Calculated results with some random noise added

| Crystal | Symmetry | System | Method | Remark | Result |
|---|---|---|---|---|---|
| wurtzite gallium(III) nitride | - | Fᵢ–Fᵢ | approximate HSE06 | the host may rearrange around F_i–F_i(+1) | transition level above valence band (+1/-1) 1.89 eV |
| Cu2O | Pn-3m | Mg on Cu's site next to Zn on Cu's site | approximate HSE06 | the host may rearrange around Mg_Cu–Zn_Cu(+1); the host may rearrange around Mg_Cu–Zn_Cu(0) | transition level above valence band (+1/0) 0.81 eV |
| monoclinic ordered Hf₀.₅Zr₀.₅O₂ | Pc, no. 7 | La_Hf–Mg_Hf, alloy in an ordered configuration | approximate HSE06 | the host may rearrange around La_Hf–Mg_Hf(+2); the host may rearrange around La_Hf–Mg_Hf(+1) | transition level above valence band (+2/+1) 0.53 eV |
| monoclinic hafnium dioxide | P2₁/c, no. 14 | Lu_Hf–Zr_Hf | approximate HSE06 | - | transition level above valence band (0/-1) 0.18 eV |